Surrogate-model predictions

| Formula | Symmetry | System | Functional | Result |
|---|---|---|---|---|
| 4H-silicon carbide | - | complex formed by Ga on the Si site and interstitial Cu (Ga_Si–Cu_i) | ML-HSE06 | binding energy E_b (positive if bound) for Ga_Si^-1 + Cu_i^+1 -> (Ga_Si-Cu_i)^0 0.8 eV |
| monoclinic zirconium dioxide | P21/c, No. 14 | complex formed by B on the Zr site and C on the Zr site (B_Zr–C_Zr) | ML-HSE06 | binding energy E_b (positive if bound) for neutral pair from neutral constituents 1.21 eV |